Machine-learning estimates for materials that may not exist.

Compound, Theory, Remark, Electron barrier from the first layer into the second [eV]
"Al0.75In0.25As/Al0.75Ga0.25As0.5Sb0.5 heterojunction, coherently strained to (110)-oriented InP", ML-HSE06 + SOC, this method failed a lab check, 0.21
"Ga0.3125In0.6875As/In0.1875Ga0.8125As0.25Sb0.75 heterojunction, coherently strained to (001)-oriented InAs", ML-HSE06 + SOC, this method failed a lab check, 0.55
In0.75Al0.25P/Al0.8125Ga0.1875As on GaAs(001), ML-HSE06 + SOC, this method failed a lab check, 0.03
"In0.5625Al0.4375As0.5625Sb0.4375/Ga0.25In0.75As heterojunction, coherently strained to (001)-oriented GaSb", ML-HSE06 + SOC, this method failed a lab check, -0.75
"AlSb0.5As0.5/GaAs heterojunction, coherently strained to (001)-oriented InAs0.6875P0.3125", ML-HSE06 + SOC, this method failed a lab check, -0.77
"In0.0625Ga0.9375As0.5Sb0.5/Al0.5625In0.4375As heterojunction, coherently strained to (001)-oriented GaAs", ML-HSE06 + SOC, this method failed a lab check, 0.04
InAs0.875Sb0.125/In0.25Al0.75As0.375Sb0.625 on In0.25Al0.75As(001), ML-HSE06 + SOC, this method failed a lab check, 0.93
AlSb/Zn0.875Cd0.125S0.125Te0.875 on GaSb(110), ML-HSE06 + SOC, this method failed a lab check, -0.29
"Al0.8125In0.1875Sb/In0.9375Al0.0625As0.3125P0.6875 heterojunction, coherently strained to (001)-oriented GaAs", ML-HSE06 + SOC, this method failed a lab check, -0.13
"AlSb/In0.625Al0.375As0.8125Sb0.1875 heterojunction, coherently strained to (001)-oriented GaSb", ML-HSE06 + SOC, this method failed a lab check, -0.92
"MgS/Mg0.5Cd0.5Te heterojunction, coherently strained to (001)-oriented CdTe", ML-HSE06 + SOC, this method failed a lab check, 0.08
Al0.4375Ga0.5625As/Cd0.3125Mg0.6875S on Cd0.3125Mg0.6875S(001), ML-HSE06 + SOC, this method failed a lab check, -0.32